# A fitted model's guesses for known or invented materials (not simulated directly)

| Formula | Space group | Functional | Result |
|---|---|---|---|
| SrIrSiN | P-3m1 | ML-r2SCAN | mass density 7.81 g/cm3 |
| La4Ti3O12(10-14) (R-3) deposited on SrS2(001) (I4/mcm) | - | ML-r2SCAN+rVV10 | smallest cross-interface atomic separation 2.37 angstrom |